Pm-3m LiTl(100) on I41/amd ScVO4(101) by ML-r2SCAN+rVV10 with HSE06 band edges (remark: this method failed a lab check) → n-type Schottky barrier 0.28 eV